Properties predicted by machine learning for known or invented materials (not first-principles results).

We ran ML-HSE06 hybrid DFT on substitutional titanium on the aluminum site in aluminum nitride (AlN) in P6₃mc, No. 186 (remark: further charges may be stable) and found that its E_CBM - E(+/0) is 1.82 eV. When interstitial Te in Y2Te2S in R-3m is calculated with ML-HSE06 hybrid DFT (remark: further charges may be stable), the E_CBM - E(+/0) is 1.07 eV. When interstitial lithium in Li₂NbSbO₆ in R3, No. 146 is calculated with ML-HSE06 hybrid DFT (remark: further charges may be stable), the E_CBM - E(+/0) is 0.50 eV. We ran ML-DD-RSH-CAM on substitutional strontium on the hydrogen site in Cs₂Hg₃I₈·H₂O in Cm, No. 8 (remark: further charges may be stable) and found that its E_CBM - E(+/0) is 1.44 eV. We ran ML-HSE06 hybrid DFT on substitutional fluorine on the selenium site in iron diselenide (FeSe₂) in Pnnm, No. 58 (remark: further charges may be stable) and found that its E_CBM - E(+/0) is 1.23 eV. When substitutional cobalt on the gallium site in gallium(III) sulfide (Ga₂S₃) in Cc, No. 9 is calculated with ML-DD-RSH-CAM (remark: further charges may be stable), the E_CBM - E(+/0) is 3.03 eV. We ran ML-HSE06 hybrid DFT on interstitial indium in ordered InAs₀.₂₅P₀.₇₅ in F4̄3m, No. 216 (remark: further charges may be stable) and found that its E_CBM - E(+/0) is 0.00 eV. When substitutional aluminum on the zinc site in Zn₂MoO₄(TeO₃) in P2₁, No. 4 is calculated with ML-HSE06 hybrid DFT (remark: further charges may be stable), the E_CBM - E(+/0) is 0.96 eV. When substitutional magnesium on the sodium site in disodium cyanamide (Na₂CN₂) in I4/mmm, No. 139 is calculated with ML-HSE06 hybrid DFT (remark: further charges may be stable), the E_CBM - E(+/0) is 0.48 eV. We ran ML-r²SCAN with HSE06 band edges on a copper interstitial defect in ordered In₀.₇₅Ga₀.₂₅N in Cm, No. 8 (remark: further charges may be stable) and found that its E_CBM - E(+/0) is 0.00 eV. When N on O's site in NbAg4Sb3O12 in P4/mmm is calculated with ML-HSE06 hybrid DFT (remark: further charges may be stable), the E_CBM - E(+/0) is 1.65 eV. We ran ML-r²SCAN+rVV10 with HSE06 band edges on F on S's site in CoAsS in Pca21 (remark: further charges may be stable) and found that its E_CBM - E(+/0) is 0.54 eV. We ran ML-HSE06 hybrid DFT on Y on Ca's site in CaSe in Fm-3m (remark: further charges may be stable) and found that its E_CBM - E(+/0) is 0.03 eV. When antisite nitrogen on the cobalt sublattice in C₁₀H₁₈CoN₂O₈ in C2/m, No. 12 is calculated with ML-r²SCAN with HSE06 band edges (remark: further charges may be stable), the E_CBM - E(+/0) is 3.16 eV. We ran ML-r²SCAN+rVV10 with HSE06 band edges on substitutional phosphorus on the germanium site in germanium diselenide (GeSe₂) in Fdd2, No. 43 (remark: further charges may be stable) and found that its E_CBM - E(+/0) is 1.01 eV. We ran ML-r²SCAN with HSE06 band edges on substitutional samarium on the zinc site in ordered ZnGeAs₀.₅P₁.₅ in C2, No. 5 (remark: further charges may be stable; 4f levels left out) and found that its E_CBM - E(+/0) is 0.21 eV. When a hydrogen interstitial defect in ErMoO₄F in C2/m, No. 12 is calculated with ML-r²SCAN with HSE06 band edges (remark: further charges may be stable; 4f levels left out), the E_CBM - E(+/0) is 1.38 eV. We ran ML-r²SCAN with HSE06 band edges on substitutional indium on the strontium site in SrMg₄Ta₂O₈ in Pmma, No. 51 (remark: further charges may be stable) and found that its E_CBM - E(+/0) is 1.71 eV. When a hydrogen interstitial defect in Ag₃AuSeS in I2₁3, No. 199 is calculated with ML-r²SCAN with HSE06 band edges (remark: further charges may be stable), the E_CBM - E(+/0) is 0.00 eV. We ran ML-HSE06 hybrid DFT on Si on Al's site in ZnAl4Sb4Se in R3m (remark: further charges may be stable) and found that its E_CBM - E(+/0) is 0.06 eV. We ran ML-HSE06 hybrid DFT on substitutional aluminum on the zinc site in Ba₃ZnO₄ in F4̄3m, No. 216 (remark: further charges may be stable) and found that its E_CBM - E(+/0) is 0.05 eV. We ran ML-DD-RSH-CAM on interstitial H in HgCdS2 in Pna21 (remark: further charges may be stable) and found that its E_CBM - E(+/0) is 0.03 eV. We ran ML-HSE06 hybrid DFT on substitutional neodymium on the mercury site in ordered Hg₀.₂₅Cd₀.₇₅Te in P4̄m2, No. 115 (remark: further charges may be stable; 4f levels left out) and found that its E_CBM - E(+/0) is 0.00 eV. We ran ML-r²SCAN+rVV10 with HSE06 band edges on interstitial selenium in Sr₂LaSiTe₂Se₄ in P1̄, No. 2 (remark: further charges may be stable) and found that its E_CBM - E(+/0) is 1.22 eV. We ran ML-DD-RSH-CAM on substitutional tellurium on the arsenic site in Sr₃Si₂As₄ in C2/c, No. 15 (remark: further charges may be stable) and found that its E_CBM - E(+/0) is 0.02 eV. We ran ML-HSE06 hybrid DFT on antisite niobium on the tin sublattice in Sr₆SnNb₄O₁₈ in R3̄m, No. 166 (remark: further charges may be stable) and found that its E_CBM - E(+/0) is 0.88 eV. When substitutional nickel on the selenium site in Ca₃SeS₂ in P3̄m1, No. 164 is calculated with ML-HSE06 hybrid DFT (remark: further charges may be stable), the E_CBM - E(+/0) is 2.21 eV. We ran ML-HSE06 hybrid DFT on substitutional iodine in oxygen (O) in P3₁21, No. 152 (remark: further charges may be stable) and found that its E_CBM - E(+/0) is 2.26 eV. We ran ML-HSE06 hybrid DFT on substitutional titanium on the bismuth site in Ba₂CaBi₂ in Cmc2₁, No. 36 (remark: further charges may be stable) and found that its E_CBM - E(+/0) is 1.07 eV. When Br on Se's site in GeIrSe in P21 is calculated with ML-r²SCAN with HSE06 band edges (remark: further charges may be stable), the E_CBM - E(+/0) is 0.52 eV. When antisite selenium on the cadmium sublattice in Cd₃SeS₂ in Fdd2, No. 43 is calculated with ML-DD-RSH-CAM (remark: further charges may be stable), the E_CBM - E(+/0) is 1.38 eV. When interstitial S in Sr8Al10S5(BS3)12 in P-1 is calculated with ML-r²SCAN with HSE06 band edges (remark: further charges may be stable), the E_CBM - E(+/0) is 3.12 eV.